Estimates, from a fitted model

Columns: ML-estimated formation enthalpy per atom [eV/atom]; ML-estimated thermal conductivity κ [W/mK]; ML-estimated bulk modulus B [GPa]; ML-estimated Debye temperature θ_D [kelvin]; ML-estimated highest optical phonon frequency [cm⁻¹]
AuMo | 0.07, 52, 218, 310, 210
Nb<sub>3</sub>Si<sub>4</sub> (I4/mmm, no. 139) | -0.59, 17.9, 186, 580, 460
SbBr5 | -0.47, 0.79, 7.8, 110, 270
CrMoO6 | -1.71, 3.63, 28.8, 280, 1100
Ir<sub>2</sub>Ce<sub>5</sub> | -0.60, 1.01, 42.7, 150, 170
SiPd<sub>6</sub> | -0.35, 28.6, 185, 290, 310
Ba<sub>2</sub>Cs | -0.02, 3.79, 5.2, 76, 100
Ca<sub>3</sub>As<sub>2</sub> (tricalcium diarsenide) | -1.28, 2.84, 44.5, 300, 240